These calculated values have been blurred a little, so none is exact.

The E(+1/0) - E_VBM that approximate HSE06 hybrid DFT assigns to the (B(Si)–V(Si)) defect complex in zincblende SiGe (ordered alloy structure) (remark: B_Si–v_Si(+1) can rearrange into a lower defect; B_Si–v_Si can rearrange into a lower defect) is about 0.36 eV.
The approximate HSE06 hybrid DFT data give the E(+3/+2) - E_VBM for S on N's site next to a vacancy of N in BN (F-43m) (remark: S_N–v_N can rearrange into a lower defect; at or just beyond a band edge in HSE06) as -0.69 eV.
The entry for the (N(O)–V(O)) defect complex in baddeleyite-type hafnium dioxide (remark: N_O–v_O(+6) may not be converged; the host may rearrange around N_O–v_O(+5)) records the approximate r2SCAN meta-GGA E(+6/+5) - E_VBM as about 0.21 eV.
As for the (V(C)–V(C)) defect complex in diamond (carbon), the E(+2/+1) - E_VBM with approximate HSE06 hybrid DFT comes out at 0.34 eV.
Modelling the (La(Al)–Oᵢ) defect complex in α-aluminium oxide with approximate r2SCAN meta-GGA, one finds that the E(+2/+1) - E_VBM is -0.08 eV.
For the (F(O)–V(O)) defect complex in cubic yttrium(III) oxide (Ia-3, #206) (remark: F_O–v_O(-1) has rearranged away from the named sites), the E(−1/−2) - E_VBM at the approximate PBE0 level of theory is 6.14 eV.
For the (B(Si)–C(O)) defect complex in low quartz (silicon dioxide), the E(+1/0) - E_VBM expected from approximate HSE06 hybrid DFT is about 3.55 eV.
Next is the (F(O)–N(O)) defect complex in indium gallium zinc oxide (InGaZnO₄) (P2/m, #10, ordered alloy structure), where approximate r2SCAN meta-GGA puts the E(+1/0) - E_VBM at 0.08 eV.
Note on the (F(O)–V(O)) defect complex in cubic yttrium(III) oxide (remark: at or just beyond a band edge in HSE06): E(−2/−3) - E_VBM with approximate HSE06 hybrid DFT is about 5.69 eV.
Our approximate r2SCAN meta-GGA estimate of the E(0/−1) - E_VBM for the (Sc(Hf)–Sr(Hf)) defect complex in hafnium zirconate (HfZrO₄) (Pc, #7, ordered alloy structure) is 0.11 eV.
